ML-HSE06 gives Hf2Ta2O9 in P2/m a high-frequency dielectric constant ε∞ of 4.39.